Surrogate-model predictions

formula; method; remark; work of separation [J m-2]
LaMg3(100) (Fm-3m) deposited on vanadium diboride (10-12) (P6/mmm); surrogate r²SCAN+rVV10; -; 2.78
TbZn(100) (Pm-3m) deposited on Pt2Te3(0001) (R-3m); surrogate r²SCAN+rVV10; -; 2.1
Fd-3m ZrMo2(100) on P4/nmm SmSF(001); surrogate r²SCAN+rVV10; this method failed a lab check: work of separation; 2.41
dimolybdenum nitride (001) (I41/amd) deposited on iridium(111) (Fm-3m); surrogate r²SCAN+rVV10; -; 4.39
Fm-3m Rh(100) on I4/mcm Nb5Si3(110); surrogate r²SCAN+rVV10; -; 5.32
LaCu2(10-11) (P6/mmm) deposited on TmMg(110) (Pm-3m); surrogate r²SCAN+rVV10; -; 2.25
Pm-3m BaMoO3(110) on Im-3m W(111); surrogate r²SCAN+rVV10; -; 2.34
strontium titanate (100) (Pm-3m) deposited on cobalt sulfarsenide (010) (Pca21); surrogate r²SCAN+rVV10; -; 0.8
Ir4Si5(001) (P21/m) deposited on cobalt(100) (Fm-3m); surrogate r²SCAN+rVV10; -; 4.08
Fm-3m Al(100) on Pnnm CuSe2(101); surrogate r²SCAN+rVV10; -; 1.64
Pm-3n Mo3Si(100) on Fm-3m ZrO2(110); surrogate r²SCAN+rVV10; this method failed a lab check: work of separation; 1.75
beryllium(10-10) (P63/mmc) deposited on Ru2B3(10-12) (P63/mmc); surrogate r²SCAN+rVV10; -; 4.15
indium arsenide (110) (F-43m) deposited on cadmium sulfide (110) (F-43m); surrogate r²SCAN+rVV10; -; 1.23
FeAl3Si2(110) (Pbcn) deposited on arsenic pentoxide (101) (P212121); surrogate r²SCAN+rVV10; this method failed a lab check: work of separation; 3.27
Fd-3m LiGa(111) on Cmcm HfGe2(010); surrogate r²SCAN+rVV10; -; 1.43
tin monoxide (001) (P4/nmm) deposited on yttrium iodide (0001) (R-3); surrogate r²SCAN+rVV10; -; 0.2